1. ordered Ba0.5Sr0.5Ga2 in Immm, Ba–Sr antisite pair, charge: 0: ML-r2SCAN energy cost of swapping two nearby atoms 0.18 eV
2. Mg2PuSb2 in P-3m1, Sb–Mg antisite pair, charge: 0: ML-r²SCAN+rVV10 energy cost of swapping two nearby atoms 3.86 eV
3. Ca3SSe2 in Immm, Se–S antisite pair, charge: 0: ML-r2SCAN energy cost of swapping two nearby atoms 0.12 eV
4. Ag2W2O7 in P-1, Ag and W on each other's sites, charge: 0: ML-r2SCAN energy cost of swapping two nearby atoms 3.79 eV